# Surrogate-model predictions for known or invented materials (not first-principles results)

The (010) surface of Lu3Nb6SnSe14 in Imm2 was studied in an ML model of the study of adsorption in HSE06+D4 (starting from r²SCAN+rVV10's structures), where its adsorption energy of oxygen from HSE06 with the D4 dispersion correction equals 0.36 eV.